Approximate values: calculated results with some random noise added.

At the approximate HSE06 level, the binding energy (positive if they attract) (between neutral defects) for the N-Ge pair (NO–GeLa) in hexagonal La<sub>2</sub>O<sub>3</sub> is 2.81 eV.
Estimated segregation energy (from the interior of Si) for Se replacing Ge or Si at the interface between Si<sub>0.5</sub>Ge<sub>0.5</sub> and the Si(110) substrate (areal density 0.6 × 10¹⁴ cm⁻²) (remark: the alloy is an ordered stand-in) (approximate r2SCAN): 0.0 eV.
Result for N on O's site next to Sr on Hf's site in HfO2 (Pca21) (remark: the host may rearrange around N_O–Sr_Hf(+3)), approximate r2SCAN level, binding energy (positive if they attract) (N_O(+3) + Sr_Hf(0) → N_O–Sr_Hf(+3)): 1.6 eV.
We report the approximate r2SCAN segregation energy (from the interior of GaAs) for nitrogen substituted for arsenic at the interface of AlAs grown on GaAs(001) (areal density 1.56 × 10¹⁴ cm⁻²) as -1.2 eV.
With approximate r2SCAN, the transition level above valence band (0/-1) for the vacancy-Sr pair (VO–SrHf) in polar orthorhombic HfO<sub>2</sub> (#29) is about 3.25 eV.
The metastable transition level below conduction band (+3/+2) that approximate HSE06 assigns to the Si-C pair (SiGa–CO) in monoclinic Ga<sub>2</sub>O<sub>3</sub> is 1.59 eV.
Approximate r2SCAN puts the unrelaxed work of separation for Cu on amorphous HfSiO<sub>4</sub> (remark: a learned potential made the glass) at about 0.9 J/m².
Based on approximate r2SCAN, the top of the highest hop in which the guest moves for v<sub>Ni</sub>-mediated Nb<sub>Ni</sub> diffusion in fcc Ni is estimated at about 0.4 eV.
With approximate HSE06+SOC, the electron barrier from the first layer into the second for Al0.5625Ga0.4375P/In0.375Al0.625P on In0.375Al0.625P(001) is about 0.3 eV.
We consider the Sn-C pair (SnGa–CO) in monoclinic Ga<sub>2</sub>O<sub>3</sub> (remark: C_O–Sn_Ga(+5) may not be converged), for which the approximate r2SCAN metastable transition level above valence band (+5/+4) is 1.43 eV.
As for the N-F pair (NO–FO) in monoclinic ZrO<sub>2</sub> (#14), the binding energy (positive if they attract) (between neutral defects) with approximate HSE06 comes out at 3.7 eV.
With the approximate r2SCAN functional, the upper bound on the migration barrier (in all three dimensions) for interstitial O diffusion in ordered zinc-blende In<sub>0.5</sub>Ga<sub>0.5</sub>As (neutral charge state) works out to 2.6 eV.
Estimated hole barrier from the first layer into the second for the NaTaO<sub>3</sub>/KTaO<sub>3</sub> interface on a (001) KTaO<sub>3</sub> substrate (approximate dielectric-dependent hybrid+SOC): about 0.15 eV.
The approximate HSE06 functional places the migration barrier (within the (1 0 0) plane) for N migration by the interstitial mechanism in HfO2 (P21/c, monoclinic, charge +3) at 1.23 eV.
